Machine-learning estimates, not calculations

Calculations on tetragonal MoO₂(101) on a Cr₂AlC(0001) substrate with ML-predicted r2SCAN+rVV10 yield an interface separation energy of 3.61 J/m^2.
Calculations on Nb₂C(100) on an AlTaO₄(010) substrate with ML-predicted r2SCAN+rVV10 (remark: this method failed a lab check: work of separation) yield an interface separation energy of 2.41 J/m^2.
Calculations on CuS(0001) on a CoSi(100) substrate with ML-predicted r2SCAN+rVV10 yield an interface separation energy of 2.03 J/m^2.
Calculations on the N-terminated antiperovskite-type Ti₃AlN(001)–Zr(0001) interface with ML-predicted r2SCAN+rVV10 (remark: this method has passed no lab check, and failed one on pairs that react) yield a work of interfacial separation per unit area of 3.61 J/m^2.
With ML-predicted r2SCAN+rVV10, we obtain for the molybdite-type MoO₃(100)–Pt(111) interface (remark: this method failed a lab check: a work of adhesion's change between two substrates) a work of interfacial separation per unit area of 0.67 J/m^2.
With ML-predicted r2SCAN+rVV10, we obtain for V₃B₄(001) on a WB₂(0001) substrate an interface separation energy of 5.56 J/m^2.
With ML-predicted r2SCAN+rVV10, we obtain for P-6m2 WN(10-12) on Pnma HfSi(001) an interface separation energy of 3.85 J/m^2.
Calculations on Fddd TiGe2(111) on P63/mmc Tc(10-10) with ML-predicted r2SCAN+rVV10 yield an interface separation energy of 3.6 J/m^2.
With ML-predicted r2SCAN+rVV10, we obtain for P-421c Pd4Se(001) on C2/c Y2MoO6(010) (remark: this method failed a lab check: work of separation) an interface separation energy of 1.41 J/m^2.
With ML-predicted r2SCAN+rVV10, we obtain for ScPt(110) on a LiGa(110) substrate an interface separation energy of 1.84 J/m^2.
With ML-predicted r2SCAN+rVV10, we obtain for Cmcm NiB(110) on P-4m2 AlInP2(001) [zincblende (100)] (remark: this method failed a lab check: work of separation) an interface separation energy of 1.89 J/m^2.
Calculations on HfC(100) on a LuRh₂(100) substrate with ML-predicted r2SCAN+rVV10 yield an interface separation energy of 3.09 J/m^2.